Machine-learning estimates, not calculations

Calculations on As on Si's site next to interstitial Be in diamond cubic Si (Fd-3m) with estimated HSE06 yield a binding energy (positive if they attract) (Fermi level at the conduction band's bottom) of 0.29 eV.
Calculations on the (C_i + N_As) complex in zinc-blende gallium arsenide (F-43m, cubic) with ML-HSE06 yield a binding energy (positive if they attract) (between neutral defects) of 1.25 eV.